Estimates, from a fitted model

Each compound, then its ML-estimated band-gap energy [eV]
NaTaI6 = 1.5
Rb2CrH4I2 = 3.1
AlZn3CuS5 = 3.2
HgOBr = 2.4
Cd4SmB3O10 = 3.7
Y0.8Ga1.2O3 = 5.0
Cs2AgBr2Cl = 3.8
Tl3V3NiSb2F30 = 2.9
Ag3Cd2In3S8 = 1.9
H5C11IF2 = 2.5
Zn0.91Cr0.09O = 3.4
NaK3FeICl6 = 2.6
YPrS3 (Pnma, #62) = 2.3
Cs4CdSn3I12 = 1.5
PbTe0.45Se0.05O0.35S0.15 = 0.69
GeSbBO4 = 3.4